Approximate values: calculated results with some random noise added.

We consider C on O's site next to C on O's site in alpha-Al2O3 (R-3c) (remark: C_O–C_O(+6) may not be converged; a level of C_O–C_O may be missing), for which the approximate DFT (r2SCAN) metastable trap level E_t − E_v (6+/5+) is -0.3 eV.
Property: metastable trap level E_t − E_v (-/2-); system: zirconium substituting for hafnium next to the oxygen self-interstitial (Zr_Hf–O_i) in ferroelectric orthorhombic HfO2; approximate DFT (r2SCAN) value: about 1.2 eV.
If approximate DFT (r2SCAN) is used for interstitial H next to interstitial H in monoclinic HfO2 (P21/c), the resulting metastable trap level E_t − E_v (0/-) is 4.9 eV.
Next is lanthanum substituting for zirconium next to nitrogen substituting for oxygen (La_Zr–N_O) in monoclinic ordered Hf0.5Zr0.5O2 (Pc, atomically ordered alloy) (remark: the host may rearrange around La_Zr–N_O(+6); La_Zr–N_O(+6) may not be converged), where approximate hybrid DFT (HSE06) puts the metastable trap level E_t − E_v (6+/5+) at about 1.37 eV.
With exchange and correlation described by approximate hybrid DFT (HSE06), the metastable trap level E_t − E_v (0/-) for the sulfur vacancy next to the sulfur vacancy (V_S–V_S) in cubic ZnS is 2.54 eV.
Question: For barium substituting for hafnium next to fluorine substituting for oxygen (Ba_Hf–F_O) in monoclinic HfO2 (P2_1/c), what is the metastable trap level E_t − E_v (0/-) in approximate DFT (r2SCAN)? Answer: 1.46 eV.
The approximate hybrid DFT (HSE06) metastable trap level E_t − E_v (0/-) for nitrogen substituting for oxygen next to strontium substituting for lanthanum (N_O–Sr_La) in A-type La2O3 (remark: the host may rearrange around N_O–Sr_La(0)) is 2.02 eV.
We report the approximate DFT (r2SCAN) metastable trap level E_t − E_v (0/-) for oxygen substituting for nitrogen next to phosphorus substituting for silicon (O_N–P_Si) in beta-Si3N4 as about 3.61 eV.
For the metastable trap level E_t − E_v (0/-) for C on N's site next to interstitial F in wurtzite GaN (P63mc) (remark: C_N–F_i can rearrange into a lower defect), the approximate hybrid DFT (HSE06) value is about 2.4 eV.
The approximate hybrid DFT (HSE06) data give the metastable trap level E_t − E_v (+/0) for cadmium substituting for indium next to cadmium substituting for indium (Cd_In–Cd_In) in zinc-blende InP (F-43m) (remark: the host may rearrange around Cd_In–Cd_In(+1); the host may rearrange around Cd_In–Cd_In(0)) as -0.12 eV.
The metastable trap level E_t − E_v (-/2-) that approximate DFT (r2SCAN) assigns to N on O's site next to N on O's site in cubic Y2O3 (Ia-3) is 2.54 eV.
If approximate hybrid DFT (HSE06) is used for fluorine substituting for oxygen next to the oxygen vacancy (F_O–V_O) in alpha-SnO (P4/nmm), the resulting metastable trap level E_t − E_v (2+/+) is -0.5 eV.
As for fluorine substituting for oxygen next to germanium substituting for lanthanum (F_O–Ge_La) in hexagonal La2O3 (P-3m1), the metastable trap level E_t − E_v (2+/+) with approximate DFT (r2SCAN) comes out at 3.35 eV.
If approximate hybrid DFT (HSE06) is used for La on Hf's site next to Sr on Hf's site in monoclinic HfO2 (P21/c), the resulting metastable trap level E_t − E_v (2-/3-) is about 1.35 eV.
The approximate hybrid DFT (HSE06) number for the metastable trap level E_t − E_v (+/0) of the phosphorus vacancy (V_P) in 3C-GaP (remark: v_P can rearrange into a lower defect) is about 1.5 eV.
With the approximate DFT (r2SCAN) functional, the metastable trap level E_t − E_v (-/2-) for carbon substituting for aluminum next to the oxygen self-interstitial (C_Al–O_i) in α-Al2O3 works out to about 5.3 eV.
The approximate hybrid DFT (HSE06) metastable trap level E_t − E_v (2+/+) for aluminum substituting for titanium next to nitrogen substituting for oxygen (Al_Ti–N_O) in anatase TiO2 is 2.0 eV.
